Estimated by a model fitted to DFT

estimated HSE06 run on monoclinic hafnia, complex formed by a Ca atom occupying a Hf lattice site and a Na atom occupying a Hf lattice site finished: complex binding energy (Ca_{Hf} (q = 0) + Na_{Hf} (q = -1) → (Ca_{Hf}–Na_{Hf}) (q = -1), isolated defects minus complex) = 1.14 eV